Estimates, from a fitted model

# ML-estimated lattice constant a [Å]; ML-estimated volume per atom [Å³]; ML-estimated thermal conductivity k [W m⁻¹ K⁻¹]; ML-estimated highest zone-center phonon frequency [cm⁻¹]
Rh1.22Se0.04Te1.96 (P-3m1) is 4.844 22 11.3 217
I3 Lu3 O6 W1 (P6_3/m) is 8.24 19.5 1.72 832
Au1 Co1 Cu1 Pd1 Pt1 (Fm-3m) is 3.561 14.0 48.2 233
As1 Bi1 O1 Zn1 (P4/nmm) is 4.040 20 4.93 466
Ga1 O11 P3 Si1 (R-3c) is 8.84 12.8 2.79 1316
Ba3Ni0.21Cd0.79Ta2O9 (P-3m1) is 5.781 14.2 2.14 836
Ga2 Sr3 (P-3m1) is 7.46 36 2.84 158
TiAs2 (P6/mmm) is 5.094 16.8 6.1 310